Throughout this document, values are a machine-learned model's estimates of what the named functional would produce, not calculations or measurements. Some random noise has been added.

This section concerns N-ended ε-Fe2N-type Ta2N(-12-11) coated with Nb(110), with 1.3e15 atoms/cm² of S at the boundary (remark: this method has passed no lab check, and failed one on pairs that react), whose relaxed work of adhesion in estimated r2SCAN+rVV10 is 1.96 J/m2.
The predicted relaxed work of separation (impurity left on the energetically preferred surface) for the Au(001)/O-ended delafossite-type PtCoO2(0001) stack with 3.7e14 atoms/cm² of F between the layers (remark: not checked against measurements), using estimated r2SCAN, is 0.67 J/m2.
With estimated r2SCAN, the film-substrate work of separation (including relaxation, with the impurity remaining on the surface where it is more stable) for a film of Cd(0001) on B-ended ZrB2(0001) (aluminium diboride structure) with 11.5 atoms/nm² of F at the interface (remark: not checked against measurements) is 0.8 J/m2.
In estimated r2SCAN, the relaxed separation work associated with an overlayer of W(110) on tetragonal zirconia-type ZrO2(101) with 4.4 atoms of H per square nanometre at the buried interface (remark: not checked against measurements) is 0.9 J/m2.
